{"compound": "Rb6Na4Ca2Cd3O10", "space_group": "C2", "method": "ML-r²SCAN", "static permittivity": 11.1}
{"compound": "LaRuSb (100) surface", "space_group": "F-43m", "method": "ML-r²SCAN", "surface energy [J/m2]": 0.65}